Crystal; Symmetry; Case; Theory; Remark; Result
Ge9N8O3S9Zr3; Cm, #8; evaluated at temperature T = 300 K; ML-r2SCAN; -; isotopically pure lattice thermal conductivity 13 W/(m K)
C11H14N2OS; P-1, #2; -; ML-r²SCAN+rVV10; -; bulk modulus 13 GPa
Ag3Ir; Pnma, #62; point defect V_Ag×, Ag-rich conditions; ML-r2SCAN; -; formation energy 0.6 eV
film of TaC(100) (Fm-3m) on CuAlTe2(110) (I-42d); -; -; ML-r²SCAN+rVV10 with HSE06 band edges; this method failed a lab check; electron barrier 1.5 eV